crystal & space group & system & functional & remark & result \\
\hline
Rb7Np3Zn29Se28S9 & P-1, no. 2 & - & ML-r2SCAN+rVV10 & without LO-TO splitting & highest phonon wavenumber at q = 0 (without LO–TO splitting) 323 cm^-1 \\
CaMg3SiN4 & I4_1/a, no. 88 & Al replacing Mg (Al_{Mg}), in the growth that favours it most & ML-r2SCAN with HSE06 band edges & further charges may be stable & E_form (E_F at midgap) -0.27 eV \\
Ru23N16 & P1, no. 1 & (10-1) surface & ML-DFT (r2SCAN) & - & E_surf 1.95 J/m² \\
Cd2PdPuO6 & C2/m, no. 12 & - & ML-DFT (r2SCAN) & - & hole effective mass m_p* 2.47 m0 \\
ScMgPtIn & F-43m, no. 216 & (110) surface & ML-DFT (r2SCAN) & - & E_surf 1.08 J/m² \\
MgSiP2 & I-42d & at 300 K & ML-DFT (r2SCAN) & - & κ_lat without phonon-isotope scattering 26.4 W/(m·K) \\
non-crystalline In16.4Zn12.3Zr7.4Ga4.9O59 & - & - & ML-DFT (r2SCAN) & a learned potential made the glass & low-frequency dielectric constant 16.4 \\
InGaO3 & R3c & - & ML-DFT (r2SCAN) & without LO-TO splitting & highest phonon wavenumber at q = 0 (without LO–TO splitting) 668 cm^-1 \\
SrO2 & I4/mmm & - & ML-DFT (r2SCAN) & - & r2SCAN electronic dielectric constant 3.08 \\
β-Al1.25In0.25Ga0.5O3/β-Ga0.75Al1.25O3 heterostructure, (010) orientation, at the in-plane lattice constant of β-Al0.25Ga1.75O3 & - & - & an ML model of a dielectric-dependent hybrid with spin–orbit coupling & this method failed a lab check & E_v(β-Al1.25In0.25Ga0.5O3) - E_v(β-Al1.25Ga0.75O3) -0.08 eV \\
ordered Al2CSe0.5S0.5 & I-4, no. 82 & F replacing S (F_{S}) & an ML model of the study of a defect (r2SCAN, against HSE06's band edges, with one trapped carrier's self-interaction removed) & further charges may be stable & formation energy of the defect with the Fermi level at mid-gap, under growth conditions that favour it 0.91 eV \\
NbN on AlN(000-1) & - & - & ML-r2SCAN with HSE06 band edges & this method failed a lab check & electron injection barrier 2.22 eV \\
ScAl3C3 & P6_3/mmc, no. 194 & Mn replacing Sc (Mn_{Sc}) & ML-r2SCAN with HSE06 band edges & further charges may be stable & (0/-1) charge transition level above the VBM 0.33 eV \\
Tb7FeI12 & R-3, no. 148 & - & ML-r2SCAN+rVV10 & - & shear modulus of elasticity 14.6 GPa \\
non-crystalline cobalt-iron-silicon-boron (34 at.% Co, 10 at.% Fe, 25 at.% Si and 31 at.% B) & - & - & ML-DFT (r2SCAN) & a learned potential made the glass & formation energy E_f -0.10 eV/atom \\
Mg3Be3GeB2Se10 & P63mc & - & ML-DFT (r2SCAN) & - & bulk modulus B_0 64 GPa \\
Mg16Be16S31O & Imm2 & (211) surface & ML-DFT (r2SCAN) & - & E_surf 0.71 J/m² \\
La6Al5 & C2/m, no. 12 & (10-1) surface & ML-DFT (r2SCAN) & - & WF 2.84 eV \\
amorphous nickel-tungsten-magnesium-silicon (34 at.% Ni, 33 at.% W, 22 at.% Mg and 11 at.% Si) & - & - & ML-DFT (r2SCAN) & a learned potential made the glass & mass density (ρ) 10.14 g/cm^3 \\
CsWH2Cl8 & P-1 & - & ML-r2SCAN+U+rVV10 & - & predicted bandgap 1.36 eV \\
Ca2OsH6 & Fm-3m, no. 225 & - & ML-hybrid DFT (HSE06) & - & predicted bandgap 4.01 eV \\
AlSb0.125P0.875/Ga0.625Al0.375P heterostructure, (001) orientation, at the in-plane lattice constant of Al0.4375Ga0.5625As & - & - & ML-HSE06 with spin–orbit coupling & this method failed a lab check & E_c(Al0.375Ga0.625P) - E_c(AlP0.875Sb0.125) 0.18 eV \\
KRbNaTlTc2F12 & P-31c, no. 163 & - & ML-DFT (r2SCAN) & - & electron effective mass 42 m0 \\
Ca2Mn3Tl4I6F8 & Immm, no. 71 & - & ML-r2SCAN+U+rVV10 & - & electron effective mass 0.80 m0 \\
Pm-3m YMg(100)/P-3m1 SrMg2N2(10-11) interface & - & - & ML-r2SCAN+rVV10 & this method failed a lab check & work of separation W_sep 1.27 J/m² \\
non-crystalline Si21.8La17.1O44.6N16.5 & - & - & ML-hybrid DFT (HSE06) & a learned potential made the glass & predicted band gap E_g including band-tail states 4.35 eV \\
Sr7Cu16ZnO24 & P1, no. 1 & - & ML-DFT (r2SCAN) & - & E_form -1.45 eV/atom \\
ScHf3N4 & Pm-3m, no. 221 & - & ML-DFT (r2SCAN) & - & intrinsic resistivity at 300 K 12.2 μΩ·cm \\
palladium(111) bonded to TaN-terminated ε-Fe2N-structured ditantalum nitride (10−11) & - & - & ML-r2SCAN+rVV10 & this method failed a lab check & work of separation W_sep 3.52 J/m² \\
In6SnTe10 & C2, no. 5 & interstitial H atom (H_{i}) & an ML model of the study of a defect (r2SCAN, against HSE06's band edges) & further charges may be stable & formation energy of the defect with the Fermi level at mid-gap, under growth conditions that favour it 1.31 eV \\
Ge0.65625Si0.34375/Si0.78125Ge0.15625Sn0.0625 heterostructure, (110) orientation, at the in-plane lattice constant of Si & - & - & ML-HSE06 with spin–orbit coupling & this method failed a lab check & E_v(Si0.34375Ge0.65625) - E_v(Si0.78125Ge0.15625Sn0.0625) 0.28 eV \\
amorphous Zn63In24Al13 oxide & - & - & ML-r2SCAN+rVV10 & a learned potential made the glass & Young's modulus 99 GPa \\